Estimates for ideal, clean interfaces

{"compound": "tetragonal Zr₃Si(100)/cubic CsPbF₃(100)", "method": "estimated r2SCAN+rVV10", "remark": "this method failed a lab check: work of separation", "interface separation energy [J m⁻²]": 1.67}
{"compound": "cubic Laves phase YPt₂(111)/D03 LaMg₃(111)", "method": "estimated r2SCAN+rVV10", "interface separation energy [J m⁻²]": 3.34}
{"compound": "λ-NdBO₃(101)/cubic In₂O₃(100)", "method": "estimated r2SCAN+rVV10", "interface separation energy [J m⁻²]": 1.57}
{"compound": "hexagonal WC(10-10)/α-Cr₂O₃(0001)", "method": "estimated r2SCAN+rVV10", "remark": "this method failed a lab check: work of separation", "interface separation energy [J m⁻²]": 1.01}
{"compound": "α-Ta(100)/wurtz-stannite Cu₂HgSiSe₄(010)", "method": "estimated r2SCAN+rVV10", "remark": "this method failed a lab check: work of separation", "interface separation energy [J m⁻²]": 2.85}
{"compound": "monoclinic TaSb₂(20-1)/marcasite-type CuSe₂(010)", "method": "estimated r2SCAN+rVV10", "interface separation energy [J m⁻²]": 0.8}
{"compound": "I4/m Ti5Te4(110) on I4/mmm Ca2ZnN2(001)", "method": "estimated r2SCAN+rVV10", "remark": "this method failed a lab check: work of separation", "interface separation energy [J m⁻²]": 1.02}
{"compound": "Zn(0001) bonded to Sr-terminated SrHfO₃(101)", "method": "estimated r2SCAN+rVV10", "remark": "this method failed a lab check: a work of adhesion's change between two substrates", "work of interfacial separation per unit area [J m⁻²]": 0.91}
{"compound": "fcc Cu(111)/B2 TbMg(100)", "method": "estimated r2SCAN+rVV10", "interface separation energy [J m⁻²]": 2.69}
{"compound": "hexagonal Cr₂AlC(0001)/tetragonal LaCuOSe(100)", "method": "estimated r2SCAN+rVV10", "remark": "this method failed a lab check: work of separation", "interface separation energy [J m⁻²]": 2.01}
{"compound": "Ni(111) on SiC(10−10) (4H structure)", "method": "estimated r2SCAN+rVV10", "remark": "this method failed its lab check", "work of interfacial separation per unit area [J m⁻²]": 3.6}
{"compound": "I4/m Zr5Te4(100) on Fm-3m LuS(100)", "method": "estimated r2SCAN+rVV10", "interface separation energy [J m⁻²]": 0.6}